Estimated by a model fitted to DFT

Formula; Functional; Remark; Ideal work of separation [J/m2]
fcc Cu(100)/hexagonal NbAu2(11-20) stack; ML-r2SCAN+rVV10; -; 3.7
Fm-3m ZrO2(110) on Fmmm Cs2P3(100); ML-r2SCAN+rVV10; -; 0.5
bcc Li(111)/tetragonal MoO2(100) stack; ML-r2SCAN+rVV10; -; 2.5
Ag(001) on Y2Si2O7(110) (thortveitite structure); ML-r2SCAN+rVV10; this method failed a lab check: a work of adhesion's change between two substrates; 0.7
Im-3m Fe(100) on P4/nmm SnO(001); ML-r2SCAN+rVV10; this method failed a lab check: work of separation; 1.4
hexagonal MoC(10-10)/cubic LiBr(100) stack; ML-r2SCAN+rVV10; this method failed a lab check: work of separation; 0.3
fcc Co(111)/L21 Co2FeAl(111) stack; ML-r2SCAN+rVV10; -; 4.4
Mo(110) bonded to HfSi(111); ML-r2SCAN+rVV10; this method has passed no lab check, and failed one on pairs that react; 4.3
Pb(111) bonded to MgF2(100); ML-r2SCAN+rVV10; this method failed a lab check: a work of adhesion's change between two substrates; 0.3
cubic Cs2TeBr6(111)/trigonal BaMg2P2(0001) stack; ML-r2SCAN+rVV10; -; 0.4
α2-Ti3Al(20-21)/cubic Fe3O4(111) stack; ML-r2SCAN+rVV10; -; 3.5
cubic La(100)/rhombohedral MgTiO3(0001) stack; ML-r2SCAN+rVV10; this method failed a lab check: work of separation; 1.8
C49 ZrSi2(010)/hexagonal ZnS(10-10) [4H polytype] stack; ML-r2SCAN+rVV10; this method failed a lab check: work of separation; 1.7
cubic MgAu(110)/orthorhombic Sr2Nb2O7(010) stack; ML-r2SCAN+rVV10; this method failed a lab check: work of separation; 0.8
cubic LaTe(100)/C49 ZrSi2(010) stack; ML-r2SCAN+rVV10; -; 2
Pm-3m YMg(100) on P21/c MoO2(10-1); ML-r2SCAN+rVV10; -; 3.4
Ca(111) bonded to C49-type TiSi2(111); ML-r2SCAN+rVV10; this method has passed no lab check, and failed one on pairs that react; 2.2
I4/mmm In(001) on Fd-3m LaMg2(100); ML-r2SCAN+rVV10; -; 2.4
Ba(110) bonded to Pb-ended PbTiO3(100); ML-r2SCAN+rVV10; this method failed a lab check: a work of adhesion's change between two substrates; 0.9
Pt3Sn(111) bonded to baddeleyite-type ZrO2(001); ML-r2SCAN+rVV10; this method failed a lab check: a work of adhesion's change between two substrates; 1.2
Pt(111) bonded to AlF3(11−20); ML-r2SCAN+rVV10; this method failed a lab check: a work of adhesion's change between two substrates; 0.3
monoclinic NbSb2(10-1)/hexagonal Sc2O2S(0001) stack; ML-r2SCAN+rVV10; this method failed a lab check: work of separation; 0.3
cubic TaC(100)/cubic LuRh2(100) stack; ML-r2SCAN+rVV10; -; 3.3
Fm-3m Ca(100) on Cmcm YSi(010); ML-r2SCAN+rVV10; -; 1.1
cubic ScSe(100)/B2 HoMg(100) stack; ML-r2SCAN+rVV10; -; 1.8
fcc Ac(100)/monoclinic Ir4Si5(001) stack; ML-r2SCAN+rVV10; -; 2.6
cubic LaAlO3(110)/pyrochlore La2Zr2O7(110) stack; ML-r2SCAN+rVV10; -; 1.4
CuPd(110) bonded to OsB2(110); ML-r2SCAN+rVV10; this method has passed no lab check, and failed one on pairs that react; 3.6
cubic ThN(111)/cubic Si(111) stack; ML-r2SCAN+rVV10; this method failed a lab check: work of separation; 3.2
orthorhombic CrB(010)/pyrite-type PdSb2(100) stack; ML-r2SCAN+rVV10; -; 2.6
C15 PrMg2(111)/MAX-phase V2GaC(0001) stack; ML-r2SCAN+rVV10; -; 2.9
hexagonal TaSi2(10-11)/B2 YAg(100) stack; ML-r2SCAN+rVV10; -; 3.3